tetragonal Ge1 Li1 (I4₁/a, tetragonal) / ML-r²SCAN / plasma frequency: 1.65 eV
Au (100)/BaSrTi₂O₆ (100) [perovskite (110)] / ML-r2SCAN+rVV10 with HSE06 band edges (remark: this method failed a lab check) / electron barrier: 0.39 eV
ZrSeS (P1), Cl on Se's site, in the growth that favours it most / ML-r2SCAN+rVV10 with HSE06 band edges (remark: further charges may be stable) / formation energy with Fermi level in mid gap: -0.27 eV
hexagonal Al1 La1 Sb1 (P6̄2m, hexagonal), (202̄1)-oriented surface / ML-r²SCAN / surface energy: 0.67 J/m2
Y12Cu6Pb (P2/c) / ML-r²SCAN / bulk modulus: 57 GPa
TlV/amorphous Al₂O₃ stack / ML-r²SCAN (remark: a learned potential made the glass; this method failed a lab check) / effective work function: 3.96 eV
tetragonal Al1 La1 O3 (P4/nmm, tetragonal), (100)-oriented surface, from the bulk band edges / ML-r²SCAN / ionization energy: 5.52 eV
monoclinic Co4 Si3 (P2₁/m, monoclinic) / ML-r²SCAN / plasma frequency: 2.73 eV
tetragonal Mn2 Pt5 (P4/mmm, tetragonal) / ML-r²SCAN / energy of formation: -0.51 eV/atom
ScTi2Zn3Cr6Pd6 (P-3m1) / ML-r²SCAN / predicted band gap: 0.00 eV
VPd₃/Ga₂AsP (110) Schottky junction / ML-r²SCAN / interface energy: 0.22 J/m²
amorphous Sn₀.₅₂Zn₀.₄Ga₀.₀₈O₁.₅₆ / ML-r2SCAN+rVV10 (remark: a learned potential made the glass) / formation energy: -1.72 eV/atom
rhombohedral Pt1 Se4 Y8 Zr3 (R3m, rhombohedral) / ML-HSE / predicted band gap: 0.00 eV
monoclinic B3 Be1 Ni12 (Pm, monoclinic) / ML-r²SCAN / energy of formation: -0.20 eV/atom
Sr8HO7 (Fm-3m) / ML-r2SCAN+rVV10 / predicted band gap: 0.00 eV
monoclinic Cd3 Ga2 Te6 (C2, monoclinic), (201)-oriented surface, from the bulk band edges / ML-HSE / ionization energy: 5.65 eV